Approximate values: calculated results with some random noise added.

In this work, the transition level below conduction band (-2/-3) for substitutional Sc on the Al site next to a missing Al atom in wurtzite AlN (P63mc) (remark: Sc_Al–v_Al can rearrange into a lower defect) at the approximate HSE06 level is about 2.74 eV.
Within the approximate HSE06 approximation, the transition level below conduction band (+2/+1) for substitutional La on the Al site next to substitutional Zr on the Al site in α-Al2O3 (R-3c) takes the value 7.36 eV.
Q: What is the approximate HSE06 transition level below conduction band (+2/0) for substitutional La on the Hf site next to substitutional N on the O site in ordered Hf0.5Zr0.5O2 (Pc, long-range-ordered alloy)? A: about 3.49 eV.
For substitutional Be on the Ga site next to substitutional Cd on the Ga site in wurtzite GaN, the approximate HSE06 transition level below conduction band (-1/-2) is about 1.4 eV.
Note that the approximate HSE06 transition level below conduction band (+2/+1) for substitutional Ca on the Y site next to a missing Y atom in cubic Y2O3 (remark: Ca_Y–v_Y(+2) can rearrange into a lower defect; the host may rearrange around Ca_Y–v_Y(+2); the host may rearrange around Ca_Y–v_Y(+1)) is 5.5 eV.
Note that the approximate HSE06 transition level below conduction band (+1/0) for substitutional Ca on the Y site next to substitutional Hf on the Y site in bixbyite Y2O3 is about 5.28 eV.
Within the approximate HSE06 approximation, the transition level below conduction band (-1/-2) for substitutional C on the S site next to substitutional Se on the S site in 2H-MoS2 (remark: C_S–Se_S(-1) has its parts in two layers; C_S–Se_S(-2) has its parts in two layers) takes the value 0.23 eV.
Property: transition level below conduction band (0/-1); system: substitutional Si on the Hf site next to a missing O atom in ferroelectric orthorhombic HfO2; approximate HSE06 value: 1.3 eV.
The entry for substitutional Hf on the La site next to substitutional Hf on the La site in hexagonal La2O3 (P-3m1) records the approximate HSE06 transition level below conduction band (+2/0) as about 0.90 eV.
For a missing Mo atom next to a missing S atom in 2H-MoS2 (remark: a lower state of v_Mo–v_S(-1) may be missing), the transition level below conduction band (-1/-2) at the approximate HSE06 level of theory is about 0.33 eV.
The transition level below conduction band (-1/-2) that approximate HSE06 assigns to substitutional Ca on the Al site next to substitutional Zr on the Al site in 2H-AlN (remark: at or just beyond a band edge in HSE06) is -0.04 eV.
Next is substitutional Ge on the Si site next to interstitial O in 4H-SiC (P63mc), where approximate HSE06 puts the transition level below conduction band (+1/0) at 2.82 eV.
The approximate HSE06 value of the transition level below conduction band (+2/0) for interstitial H next to interstitial H in monoclinic HfO2 (P21/c) is 2.0 eV.
